Crystal  Symmetry  Case  Functional  Remark  Result
Hf1 Ti1 Zr1  P6_3/mmc  -  ML-DFT-r2SCAN  -  shear modulus 58 GPa
Al6 Ba2 Nb2 O18 Se1 Zn1  P2  -  ML-DFT-r2SCAN  -  predicted band gap 2.70 eV
MgF2 (101)–In (101) interface  -  -  ML-r2SCAN+rVV10  this method failed a lab check  work of separation 0.32 J/m²
non-crystalline Ba14.6Si11.5Al10.7P2.8O60.5  -  -  ML-r2SCAN+rVV10  a learned potential made the glass  formation energy -3.18 eV/atom
non-crystalline germanium-arsenic-tellurium (48 at.% Ge, 17 at.% As and 35 at.% Te)  -  -  ML-r2SCAN+rVV10  a learned potential made the glass  formation energy 0.09 eV/atom
interface of AlxGa1−xN (x = 0.1875) with AlxIn1−xN (x = 0.125) on a (0001) ZnO substrate  -  -  ML-HSE06 with spin–orbit coupling  this method failed a lab check  electron barrier from the first layer into the second -1.36 eV
Al1 Na1 S2  R-3m  (10-14) face  ML-r2SCAN+rVV10  -  ionization potential 5.65 eV
C6 K5 N6 Re1  C2  -  ML-DFT-HSE06  -  electronic permittivity 2.80